Estimates, from a fitted model

For each compound: ML-estimated band gap [eV]; ML-estimated volume per atom V₀ [Å^3]
V1.9Ca2P0.1O7 | 2.81 13.38
gadolinium bismuth selenide Gd0.54Bi1.46Se3 | 0.52 27.8
CsCd(InO2)3 | 2.73 14.95
Cs3AgAs4O8 | 3.01 21.2
In0.2Ga0.8As0.79P0.21 | 1.50 23.1
AgGaTe1.94S0.06 | 1.30 29.4
Sr0.999Eu0.01ClI0.991 | 5.80 32.3
rubidium silver phosphide Rb2AgP | 1.41 31.1